Surrogate-model predictions for possibly hypothetical materials (not simulated directly):

When YNb₂Mn₉ (R3̄m) is calculated with ML-r²SCAN, the mean interband ε″ (800–2500 nm) is 44.4.

When Ti₂Be₃Si₇MoRh₁₂ (P3̄) is calculated with ML-r²SCAN, the mean interband ε″ (800–2500 nm) is 32.6.

We ran ML-r²SCAN on La2Ti8CoIrPd8 (Amm2) and found that its mean interband ε″ (800–2500 nm) is 44.8.

We ran ML-r²SCAN on Sr₄Y₈CoNi₂Rh (Cmce) and found that its mean interband ε″ (800–2500 nm) is 31.4.

When ordered Hf₀.₅Zr₀.₅As (R3̄m) is calculated with ML-r²SCAN, the mean interband ε″ (800–2500 nm) is 23.4.

We ran ML-r²SCAN on Zr₁₆Si₇SnBRh₃ (I422) and found that its mean interband ε″ (800–2500 nm) is 42.4.

When Ca2MgPt3 (Cmmm) is calculated with ML-r²SCAN, the mean interband ε″ (800–2500 nm) is 34.7.

When Y5NbRu6 (Immm) is calculated with ML-r²SCAN, the mean interband ε″ (800–2500 nm) is 20.1.

We ran ML-r²SCAN on TmRu₂Si₂ (I4/mmm) and found that its mean interband ε″ (800–2500 nm) is 22.3.

We ran ML-r²SCAN on Zn₅Ga₆Be (C2/m) and found that its mean interband ε″ (800–2500 nm) is 48.6.

We ran ML-r²SCAN on Ti₄NS₅ (C2/m) and found that its mean interband ε″ (800–2500 nm) is 12.8.

When MnV₂SiB (P3̄m1) is calculated with ML-r²SCAN, the mean interband ε″ (800–2500 nm) is 37.1.

We ran ML-r²SCAN on Sr₂₁Y₉Al₃Cu₇Ge₂₈ (P6̄m2) and found that its mean interband ε″ (800–2500 nm) is 15.2.

When DyS (Fm-3m) is calculated with ML-r²SCAN, the mean interband ε″ (800–2500 nm) is 0.4.

When TiPd15Si4 (P4/mmm) is calculated with ML-r²SCAN, the mean interband ε″ (800–2500 nm) is 42.3.

We ran ML-r²SCAN on Ca₂Ti₃V₃In₄Au₆ (Amm2) and found that its mean interband ε″ (800–2500 nm) is 32.4.